Estimated by a model fitted to DFT

Compound & Space group & System & Theory & Migration barrier [eV] \\
\hline
GaSb & - & diffusion of interstitial F, q = -1 & estimated HSE06 & 0.9 \\
SiC & P6$_3$mc & diffusion of interstitial Zr, 4H, q = +1 & ML-HSE06 & 2.39 \\